Compound	Space group	System	Method	Remark	Result
EuBO3	P21/m	(100) surface	ML-r²SCAN	-	surface energy 0.65 J/m2
Al-O-N glass (N/(N+O) = 0.32)	-	-	ML-r²SCAN with HSE06's shift	a learned potential made the glass; this method failed a lab check	predicted Tauc gap 4.45 eV